* AlAs$_{0.375}$P$_{0.375}$Sb$_{0.25}$/Al$_{x}$Ga$_{1-x}$P (x = 0.375) interface on a (001) InSb substrate: ML-HSE06 + SOC (remark: this method failed a lab check) electron barrier from the first layer into the second layer -0.3 eV
* Si0.4375Ge0.5625/Al0.6875Ga0.3125P0.875Sb0.125 on Ge(110): ML-HSE06 + SOC (remark: this method failed a lab check) electron barrier from the first layer into the second layer 0.1 eV